This document contains no calculations or measurements, only machine-learned estimates of what each named method would give. Some random noise has been added.

For the segregation energy (negative when the best interface site is more stable than a site inside the semiconductor) of an interface between Y3Si5 and Ge(110) containing an interstitial tungsten atom (remark: an idealized interface), estimated r²SCAN yields -3.1 eV.
For a system consisting of an extra zinc atom between lattice sites added to the Bi2V complex in diamond cubic silicon, the estimated HSE06 incremental binding energy (separate cluster and interstitial minus the combined complex, all neutral) is about 3.76 eV.
Using estimated HSE06, we find that the association energy (energy released on pairing, with all species neutral) for the nearest-neighbour pair of substitutional tantalum on the Mo site and an added sodium atom on top of the layer in monolayer MoSe2 is about 1.8 eV.
The table lists the estimated r²SCAN bulk-to-interface segregation energy for selenium on a host lattice site at the plane of contact between FeB4 (relaxed from COD 1512396) and Si(110) (remark: an idealized interface) as about -1.80 eV.
The value we adopt for the estimated HSE06 binding energy (neutral pair from neutral constituents, > 0 is attractive) of the F_N–Cd_B complex in hexagonal BN is 7.28 eV.
In this work, the relaxed work of separation (cost per unit area of detaching the film, with the impurity on the more favourable face) for Ti(0001) in contact with Al-ended Ti2AlC(0001) across an interface containing nitrogen impurities at 1.1e15 cm⁻² (remark: not checked against measurements) at the estimated r²SCAN level is about 1.36 J/m^2.
For a system consisting of Zn on Ge's site next to interstitial Ta in diamond-cubic Ge (Fd-3m), the estimated HSE06 binding energy (positive if they attract) (between neutral defects) is 1.67 eV.
